Estimated by a model fitted to DFT

Compound & Symmetry & System & Theory & Result \\
\hline
4H-SiC & - & Al-on-Si substitution and one Cl atom in place of a host C atom side by side & estimated HSE06 & neutral-state association energy 3.68 eV \\
monoclinic hafnium oxide & No. 14 & vanadium interstitial defect neighboring a Cr interstitial defect & ML-estimated HSE06 hybrid DFT & binding energy (positive if they attract) (Cr_i(+3) + vanadium_i(+3) → Cr_i–vanadium_i(+6)) -1.52 eV \\